# Surrogate-model predictions for known or invented materials

crystalline HfNi–amorphous HfO₂ interface, with 4.5 O/nm² at the interface
functional: ML-r2SCAN
remark: a learned potential made the glass
unrelaxed W_sep: 4.12 J m-2

crystalline WAlN2 on amorphous ZrO2 with 7 O/nm² between them
functional: ML-r2SCAN
remark: a learned potential made the glass
unrelaxed W_sep: 4.83 J m-2

Pb₃Mo–amorphous ZrO₂ interface
functional: ML-r2SCAN
remark: a learned potential made the glass
unrelaxed W_sep: 0.33 J m-2

CoLu on amorphous ZrO2 with 7 O/nm² between them
functional: ML-r2SCAN
remark: a learned potential made the glass
unrelaxed W_sep: 3.81 J m-2

crystalline Hf₃Al–amorphous HfO₂ interface, with 2 O/nm² at the interface
functional: ML-r2SCAN
remark: a learned potential made the glass
unrelaxed W_sep: 3.77 J m-2

crystalline Mo3Ti on amorphous HfO2 with 7 O/nm² between them
functional: ML-r2SCAN
remark: a learned potential made the glass
unrelaxed W_sep: 2.94 J m-2

W₃Zr–amorphous SiO₂ interface
functional: ML-r2SCAN
remark: a learned potential made the glass
unrelaxed W_sep: 2.41 J m-2

BaOs on amorphous HfSiO4
functional: ML-r2SCAN
remark: a learned potential made the glass
unrelaxed W_sep: 1.97 J m-2

largely disordered Mn₃Al–amorphous Al₂O₃ interface, with 4.5 O/nm² at the interface
functional: ML-r2SCAN
remark: a learned potential made the glass
unrelaxed W_sep: 2.24 J m-2

crystalline NiW–amorphous HfO₂ interface, with 2 O/nm² at the interface
functional: ML-r2SCAN
remark: a learned potential made the glass
unrelaxed W_sep: 2.98 J m-2

crystalline Hf₃TaN₄–amorphous Al₂O₃ interface, with 2 O/nm² at the interface
functional: ML-r2SCAN
remark: a learned potential made the glass
unrelaxed W_sep: 3.10 J m-2

Os₃Ni–amorphous HfSiO₄ interface, with 7 O/nm² at the interface
functional: ML-r2SCAN
remark: a learned potential made the glass
unrelaxed W_sep: 0.98 J m-2

crystalline Ga₃NbN₄–amorphous HfO₂ interface, with 7 O/nm² at the interface
functional: ML-r2SCAN
remark: a learned potential made the glass
unrelaxed W_sep: 4.03 J m-2

Y₃Mo–amorphous HfO₂ interface, with 7 O/nm² at the interface
functional: ML-r2SCAN
remark: a learned potential made the glass
unrelaxed W_sep: 3.42 J m-2

Ca₃Au–amorphous SiO₂ interface
functional: ML-r2SCAN
remark: a learned potential made the glass
unrelaxed W_sep: 2.71 J m-2

crystalline Hf₃MoN₄–amorphous Al₂O₃ interface
functional: ML-r2SCAN
remark: a learned potential made the glass
unrelaxed W_sep: 1.06 J m-2

Ga₃Be–amorphous ZrO₂ interface
functional: ML-r2SCAN
remark: a learned potential made the glass
unrelaxed W_sep: 1.54 J m-2

crystalline AlW–amorphous HfSiO₄ interface, with 2 O/nm² at the interface
functional: ML-r2SCAN
remark: a learned potential made the glass
unrelaxed W_sep: 1.66 J m-2

AlSn on amorphous SiO2
functional: ML-r2SCAN
remark: a learned potential made the glass
unrelaxed W_sep: 0.26 J m-2

crystalline Ir₃Sc–amorphous Al₂O₃ interface
functional: ML-r2SCAN
remark: a learned potential made the glass
unrelaxed W_sep: 3.06 J m-2

MoIr–amorphous Al₂O₃ interface
functional: ML-r2SCAN
remark: a learned potential made the glass
unrelaxed W_sep: 2.24 J m-2

CuV–amorphous ZrO₂ interface, with 7 O/nm² at the interface
functional: ML-r2SCAN
remark: a learned potential made the glass
unrelaxed W_sep: 3.00 J m-2

crystalline Ti₃Ir–amorphous ZrO₂ interface
functional: ML-r2SCAN
remark: a learned potential made the glass
unrelaxed W_sep: 4.70 J m-2

V₃Tc–amorphous HfO₂ interface
functional: ML-r2SCAN
remark: a learned potential made the glass
unrelaxed W_sep: 3.23 J m-2